# ML estimates for possibly hypothetical materials

## amorphous CaSiBAlON (14.1 at.% Ca, 13.2 at.% Si, 10.1 at.% B, 6.6 at.% Al, 37 at.% O and 19 at.% N)
ML-r²SCAN with HSE06's shift results
remark: a learned potential made the glass; this method failed a lab check
estimated Tauc gap: 5.1 eV

## amorphous hafnium silicon tantalum oxide (Hf0.73Si0.18Ta0.09O2.045)
ML-r²SCAN+rVV10 results
remark: a learned potential made the glass
density: 8.0 g/cm³

## amorphous lead germanium yttrium silicon oxide (Pb0.43Ge0.32Y0.16Si0.09O1.49)
ML-r²SCAN+rVV10 results
remark: a learned potential made the glass
density: 6.3 g/cm³

## NiAl(110) on CeO2(111) (fluorite type)
ML-r²SCAN+rVV10 results
remark: this method failed a lab check
work of separation: 1.5 J/m²

## interface of SrTiO3 with CaSnO3, (001) orientation, at the in-plane lattice constant of La0.5Y0.5ScO3
an ML model of a dielectric-dependent hybrid with spin–orbit coupling results
remark: this method failed a lab check
hole barrier from the first layer into the second: 1.1 eV

## crystalline WHfN2 gate on ZrO2, with 4.5 interfacial O atoms per nm²
ML-r²SCAN results
remark: a learned potential made the glass; this method failed a lab check
effective work function: 4.2 eV

## Cu2CdTiTe4 (I-42m)
ML-r²SCAN results
shear modulus: 16 GPa

## P6_3/mmc C(0001) on top of Pn-3m Cu2O(111)
ML-r²SCAN+rVV10 results
remark: this method failed a lab check
work of separation: 0.4 J/m²